Machine-learning estimates, not calculations

| compound | method | remark | work of separation [J/m²] |
|---|---|---|---|
| V2C (111) on top of PdHg (110) | ML-estimated r2SCAN+rVV10 | - | 2.92 |
| F-43m AlSb(110) on P42/mnm TiO2(110) | ML-estimated r2SCAN+rVV10 | - | 0.57 |
| Pd2Ge (11-21) on top of TiSb2 (112) | ML-estimated r2SCAN+rVV10 | - | 1.98 |
| Zn (0001)/RhSi (001) (FeSi structure) stack | ML-estimated r2SCAN+rVV10 | this method has passed no lab check, and failed one on pairs that react | 1.82 |
| TiTc (100) on top of ThNiSn (100) | ML-estimated r2SCAN+rVV10 | this method failed a lab check: work of separation | 3.22 |
| LaBi (100) on top of ScS (100) | ML-estimated r2SCAN+rVV10 | - | 0.59 |
| ZrS (001) on top of ZnTiO3 (0001) | ML-estimated r2SCAN+rVV10 | this method failed a lab check: work of separation | 0.6 |
| GdAlO3 (110) on top of LiNbO2 (0001) | ML-estimated r2SCAN+rVV10 | - | 1.72 |
| Fe (100) on top of MoB (001) | ML-estimated r2SCAN+rVV10 | - | 4.96 |
| Ag (111) on top of LuPd (100) | ML-estimated r2SCAN+rVV10 | - | 2.65 |
| Sr(111) on NiSi2(110) (fluorite structure) | ML-estimated r2SCAN+rVV10 | this method has passed no lab check, and failed one on pairs that react | 2.07 |
| P63/mmc Re(0001) on P6/mmm NdGa2(0001) | ML-estimated r2SCAN+rVV10 | - | 3.62 |
| ScSe (100) on top of BaNb4O6 (001) | ML-estimated r2SCAN+rVV10 | - | 1.32 |
| Ti2GaN (10-10) on top of Nb3B4 (001) | ML-estimated r2SCAN+rVV10 | - | 3.6 |
| Immm Ti3B4(001) on Cmcm NiB(010) | ML-estimated r2SCAN+rVV10 | - | 3.41 |
| TiTe2 (0001) on top of ZrSi2 (001) | ML-estimated r2SCAN+rVV10 | - | 0.64 |
| Im-3m V(110) on Pm-3m MgAg(111) | ML-estimated r2SCAN+rVV10 | - | 2.77 |
| Fd-3m LiZn(100) on P4/mbm Mo3B2(201) | ML-estimated r2SCAN+rVV10 | - | 2.74 |
| MoC (10-10) on top of Ba2ZrO4 (001) | ML-estimated r2SCAN+rVV10 | this method failed a lab check: work of separation | 0.79 |
| Co2MnGe (110) on top of NaBr (100) | ML-estimated r2SCAN+rVV10 | this method failed a lab check: work of separation | 0.56 |
| MgF2 (110) on top of Na2O (110) | ML-estimated r2SCAN+rVV10 | - | 0.64 |
| PdCu3 (110) on top of Cr3C2 (001) | ML-estimated r2SCAN+rVV10 | - | 3.76 |
| Mg (10-11) on top of BaSiF6 (11-20) | ML-estimated r2SCAN+rVV10 | this method failed a lab check: work of separation | 0.46 |
| V (110) on top of Cr5B3 (112) | ML-estimated r2SCAN+rVV10 | - | 5.69 |